| Compound | Symmetry | Theory | Mean phonon frequency [cm-1] |
|---|---|---|---|
| Y5Si3 | P63/mcm | ML-DFT (r2SCAN) | 168 |